Sm3LuB4N8 [R-3c], B–N antisite pair, charge: 0
functional: ML-r2SCAN meta-GGA
ΔE for site exchange of a nearby atom pair: 5.85 eV

crystalline Al3Re electrode on a-ZrO2
functional: ML-r2SCAN meta-GGA
remark: a learned potential made the glass
unrelaxed work of separation: 2.48 J m⁻²

crystalline ZrAlC2 electrode on a-HfO2, with 2 interfacial O atoms per nm²
functional: ML-r2SCAN meta-GGA
remark: a learned potential made the glass; this method failed a lab check
effective gate work function φm,eff: 3.51 eV

InSe monolayer contacted by Td-MoTe2
functional: ML-r²SCAN+rVV10
unrelaxed work of separation W_sep: 0.23 J m⁻²

Ca2TiO4 [I4/mmm]
functional: ML-r2SCAN meta-GGA
isotopically pure average lattice thermal conductivity at room temperature (r2SCAN, BTE): 5.0 W/m-K

pyroxene NaMnGe2O6
functional: ML-r²SCAN+U and HSE06
static k value: 8.8

Rb3Mg2Zn6Cd4P9 [P2_1]
functional: ML-HSE06 hybrid DFT
predicted electronic band gap: 1.45 eV

amorphous SiO2/HfO2 stack with an oxide layer whose cations are 75% actinium and 25% phosphorus
functional: ML-r2SCAN meta-GGA
remark: a learned potential made the glass; this method failed a lab check; the HfO2 is largely crystalline
Vth shift: -0.564 V